These calculated values have been blurred a little, so none is exact.

For zirconium in iridium at 750 K, the segregation energy at the deepest site expected from approximate DFT-r2SCAN is -0.98 eV.
Entry for Li in W at 700 K: approximate DFT-r2SCAN segregation energy at the deepest site = about -0.98 eV.
The segregation energy at the deepest site obtained with approximate DFT-r2SCAN for Tl solute in hcp Co at 400 K is about -0.99 eV.
The segregation energy at the deepest site obtained with approximate DFT-r2SCAN for iron in ruthenium at 800 K is about -0.6 eV.
Going by approximate DFT-r2SCAN, the segregation energy at the deepest site for iron in nickel at 600 K should be about -0.5 eV.
The table lists the approximate DFT-r2SCAN segregation energy at the deepest site for rhodium in nickel at 850 K as -0.3 eV.
For the segregation energy at the deepest site for manganese in iridium at 850 K, the approximate DFT-r2SCAN value is about -0.36 eV.
Within approximate DFT-r2SCAN, the segregation energy at the deepest site for Cd in Cu at 700 K comes to about -1.00 eV.
According to approximate DFT-r2SCAN, the segregation energy at the deepest site for gold in iridium at 800 K equals about -1.07 eV.
For the segregation energy at the deepest site for Te in Au at 700 K, the approximate DFT-r2SCAN value is about -0.7 eV.
The approximate DFT-r2SCAN result for the segregation energy at the deepest site of cobalt in tantalum at 750 K is about -1.01 eV.
Density functional theory with approximate DFT-r2SCAN puts the segregation energy at the deepest site for sodium in aluminum at 400 K at -0.75 eV.
Note that the approximate DFT-r2SCAN segregation energy at the deepest site for selenium in rhodium at 900 K is about -1.60 eV.
The predicted segregation energy at the deepest site for silver in iridium at 850 K, using approximate DFT-r2SCAN, is about -0.96 eV.
As for antimony in titanium at 450 K, the segregation energy at the deepest site with approximate DFT-r2SCAN comes out at about -0.19 eV.
The segregation energy at the deepest site for barium in ruthenium at 850 K, according to approximate DFT-r2SCAN, is about -2.92 eV.
